Task: estimate the ML-DFT-PBEsol result for C14H13N3O [P21].
Answer: electronic permittivity 3.08

Q: What does ML-r2SCAN+U give for the cobalt rhodium sulfide CoRhS4 [I41md]?
A: The shear modulus is 71 GPa.

Q: What does ML-DFT-r2SCAN give for Ga61Co13Si6B20 metallic glass (remark: a learned potential made the glass)?
A: The density is 6.21 g/cm³.

Q: What does ML-r2SCAN+rVV10 give for the sodium cerium cobalt fluoride Na2CeCoF8 [P2/m]?
A: The bulk modulus is 59 GPa.

Task: estimate the ML-r2SCAN with HSE06's shift result for amorphous Ta65Hf28Ti7 oxide (remark: a learned potential made the glass; this method failed a lab check).
Answer: predicted Tauc gap 4.60 eV

Task: estimate the ML-DFT-r2SCAN result for a film of crystalline MoMn on a-HfO2, with 2 O/nm² at the interface (remark: a learned potential made the glass; this method failed a lab check).
Answer: effective work function 4.22 eV

Q: What does ML-DFT-r2SCAN give for Ca2SnGeAs4 [I-4]?
A: The mean lattice thermal conductivity with one isotope of each element at 300 K by the Boltzmann equation in r2SCAN is 0.90 W/(m K).

Task: estimate the ML-r2SCAN+rVV10 result for TiN(100) grown on Bi2OS2(001) (remark: this method failed a lab check).
Answer: work of separation 0.85 J/m²

Q: What does ML-r2SCAN with HSE06 band edges give for O on P's site in IrP3 [Im-3] (remark: further charges may be stable)?
A: The transition level above valence band (0/-1) is 0.05 eV.

Q: What does ML-r2SCAN+rVV10 give for I4/mmm WSi2(101) on P4/mmm FePd(001) (remark: this method failed a lab check)?
A: The work of separation is 4.10 J/m².

Task: estimate the ML-DFT-r2SCAN result for a film of crystalline Pd3Zr on a-Al2O3 (remark: a learned potential made the glass; this method failed a lab check).
Answer: effective work function 4.34 eV

Task: estimate the ML-DFT-r2SCAN result for the tantalum niobium rhodium oxide Ta2NbRh3O12 [P-1].
Answer: predicted band gap 0.85 eV

Task: estimate the ML-DFT-r2SCAN result for the lanthanum praseodymium tantalum oxide LaPrTa2O8 [C2] (remark: 4f levels left out).
Answer: predicted band gap 4.58 eV

Task: estimate the ML-r2SCAN+rVV10 result for the (001) face of strontium hydride SrH2 [Pbca].
Answer: surface energy 0.61 J/m²

Task: estimate the ML-r2SCAN with HSE06's shift result for a-Ge29As40Te16Se15 (remark: a learned potential made the glass; this method failed a lab check).
Answer: predicted Tauc gap 0.67 eV

Q: What does ML-PBEsol+SOC give for Pd5Tl [Pmm2]?
A: The resistivity at 300 K is 21.2 μΩ cm.

Task: estimate the ML-DFT-r2SCAN result for BaCa2Ag3 intermetallic [P4/mmm].
Answer: plasma frequency 4.72 eV

Task: estimate the ML-r2SCAN+rVV10 result for ZnSb(100) grown on As2Te3(001) (remark: this method failed a lab check).
Answer: work of separation 0.35 J/m²

Q: What does ML-DFT-r2SCAN give for a NiSb2/CdSe(0001) stack?
A: The interface energy is 0.67 J/m².

Q: What does ML-DFT-r2SCAN give for the (11-20) surface of CsBiSiO4 [R3] (from the bulk band edges)?
A: The ionization potential is 6.22 eV.

Q: What does an ML model of a dielectric-dependent hybrid+SOC give for the La0.5Y0.5Al0.5In0.5O3–SrHfxTi1−xO3 (x = 0.25) heterointerface grown on Ba0.5Pb0.5TiO3(001) (remark: this method failed a lab check)?
A: The electron barrier from the first layer into the second is -2.42 eV.

Q: What does ML-DFT-HSE06 give for Zn(VO)2(PO4)2 [Ccce]?
A: The electronic permittivity is 3.35.

Task: estimate the ML-r2SCAN+rVV10 result for the barium silver zinc oxide BaAgZnO3 [Cmc21].
Answer: formation energy -1.58 eV per atom

Task: estimate the ML-PBE0 result for the rubidium potassium lead oxide RbKPbO3 [C2/c].
Answer: predicted band gap 3.55 eV

Task: estimate the ML-r2SCAN+rVV10 result for the TiSnS4 homobilayer (remark: this method failed a lab check).
Answer: work of separation 0.278 J/m²

Task: estimate the ML-r2SCAN+rVV10 result for a-Hf0.71P0.29O0.942N0.802 (remark: a learned potential made the glass).
Answer: Young's modulus 147 GPa

Task: estimate the ML-r2SCAN with HSE06's shift result for a-Si0.91Ga0.09O0.782N0.782 (remark: a learned potential made the glass; this method failed a lab check).
Answer: predicted Tauc gap 4.80 eV

Q: What does ML-DFT-r2SCAN give for the Si_Te + Te_Si antisite pair in Mg3Si2GeTe3O18 [P63mc] (charge: 0)?
A: The energy to exchange two nearby atoms is 2.41 eV.

Task: estimate the ML-DFT-r2SCAN result for a film of AgSc on a-Al2O3, with 4.5 O/nm² at the interface (remark: a learned potential made the glass; this method failed a lab check).
Answer: effective work function 3.54 eV

Task: estimate the ML-DFT-r2SCAN result for the (10-14) face of scandium hafnium oxide Sc2Hf5O13 [R3].
Answer: adsorption energy of H2O by r2SCAN -1.17 eV

Q: What does ML-r2SCAN+rVV10 give for the ZnGeTe3 homobilayer (remark: this method failed a lab check)?
A: The work of separation is 0.298 J/m².

Task: estimate the ML-DFT-r2SCAN result for NiPd8Ag2 intermetallic [C2/m].
Answer: formation energy -0.01 eV per atom